Output of a DFT surrogate for known or invented materials (not calculations):

compound	method	result
Pnnm FeP2 (010)/Cc Cu2SnS3 (010)	ML-r2SCAN+rVV10 with HSE06 band edges	VBM of FeP2 relative to Cu2SnS3 -0.77 eV
C2/c SrSiO3 (11-1)/Pca2_1 HfO2 (110)	ML-r2SCAN+rVV10 with HSE06 band edges	VBM of SrSiO3 relative to HfO2 -0.86 eV
Pnma Sr3GeO (100)/F-43m ZrCoBi (110)	ML-r2SCAN+rVV10 with HSE06 band edges	VBM of Sr3GeO relative to ZrCoBi 0.50 eV
Pnma GeSe (001)/F-43m BAs (110)	ML-r2SCAN+rVV10 with HSE06 band edges	VBM of GeSe relative to BAs -0.23 eV
Pnma Sb2Se3(100) on P63mc ZnO(10-10)	ML-r2SCAN+rVV10 with HSE06 band edges	VBM of Sb2Se3 relative to ZnO 1.24 eV
F-43m InP (100)/P4_2/nmc ZrO2 (101), coincidence cell 2	ML-r2SCAN+rVV10 with HSE06 band edges	VBM of InP relative to ZrO2 3.42 eV
Fm-3m SrF2 (111)/I4/mmm Li2CN2 (101)	ML-r2SCAN+rVV10 with HSE06 band edges	VBM of SrF2 relative to Li2CN2 -4.28 eV
Fm-3m Xe (100)/Fm-3m RbCl (100)	ML-r2SCAN+rVV10 with HSE06 band edges	VBM of Xe relative to RbCl -0.96 eV
Fm-3m BaTe (100)/R-3c Cr2O3 (01-12)	ML-r2SCAN+rVV10 with HSE06 band edges	VBM of BaTe relative to Cr2O3 1.84 eV
P-3m1 BaMg2As2 (0001)/Pnma CaSnO3 (001)	ML-r2SCAN+rVV10 with HSE06 band edges	VBM of BaMg2As2 relative to CaSnO3 3.02 eV
F-43m GaP (110)/F-43m InSb (110)	ML-r2SCAN+rVV10 with HSE06 band edges	VBM of GaP relative to InSb -0.57 eV
Pnma PbBr2 (100)/P4_2/nmc ZrO2 (100)	ML-r2SCAN+rVV10 with HSE06 band edges	VBM of PbBr2 relative to ZrO2 0.17 eV
F-43m ZnS (110)/P4/nmm BaHfN2 (001)	ML-r2SCAN+rVV10 with HSE06 band edges	VBM of ZnS relative to BaHfN2 -2.92 eV
Fm-3m BaSe (100)/P2_12_12_1 KAs (001)	ML-r2SCAN+rVV10 with HSE06 band edges	VBM of BaSe relative to KAs -1.81 eV
I4/mmm Sr2ZnN2 (001)/R-3 ZnGeO3 (0001)	ML-r2SCAN+rVV10 with HSE06 band edges	VBM of Sr2ZnN2 relative to ZnGeO3 3.80 eV
F-43m BeTe (100)/C2/c Bi2Se3O10 (100)	ML-r2SCAN+rVV10 with HSE06 band edges	VBM of BeTe relative to Bi2Se3O10 3.37 eV